orthorhombic Mg3K5BF14 (space group Pnma), vacancy-mediated potassium self-diffusion, ion charge: 1, path: the easiest
functional: ML-r2SCAN on a learned potential's paths
migration barrier: 0.7 eV

orthorhombic osmium diphosphide (101)/cubic germanium(110) interface
functional: ML-r2SCAN+rVV10
remark: this method failed a lab check
interfacial work of separation: 2.2 J/m2

cubic AcCsCu6Se8 (space group F-43m)
functional: ML-r²SCAN
remark: without LO-TO splitting
ω_max(Γ): 243 cm^-1

a-H45Ni31Si24 (2.530 g/cm3)
functional: ML-r²SCAN
remark: a learned potential made the glass
ε_s: 15

KNbSiO5 (space group P21/c)
functional: ML-HSE06
estimated band-gap energy: 4.8 eV

YPtCuSn2 (space group I-4m2), (114) surface
functional: ML-r²SCAN
workfunction: 4.2 eV

Si0.3125Ge0.6875/Si0.71875Ge0.28125 on GaAs(110)
functional: ML-HSE06 + SOC
remark: this method failed a lab check
conduction band discontinuity ΔE_c (positive if higher in Si0.71875Ge0.28125): -0.2 eV

tetragonal GaIrNi(001) (space group P4_2/mmc)
functional: ML-RPBE
ΔE_S (RPBE): -1.4 eV

cubic Be3ZnSe4 (space group P-43m), aluminum substitutional on beryllium
functional: ML-DD-RSH-CAM
remark: further charges may be stable
charge-state transition level (+/0) referenced to the VBM: 3.7 eV

Al0.9375Ga0.0625As0.375P0.625/In0.375Al0.0625Ga0.5625As0.125P0.875 interface, strained to GaAs (001)
functional: ML-HSE06 + SOC
remark: this method failed a lab check
conduction band discontinuity ΔE_c (positive if higher in In0.375Al0.0625Ga0.5625As0.125P0.875): 0.4 eV

trigonal magnesium bismuthide (space group P-3m1)
functional: ML-r²SCAN
remark: without LO-TO splitting
ω_max(Γ): 229 cm^-1

Fm-3m Ar(100) on Fm-3m NbC(100), fit 2
functional: ML-r2SCAN+rVV10
remark: this method failed a lab check
interfacial work of separation: 0.3 J/m2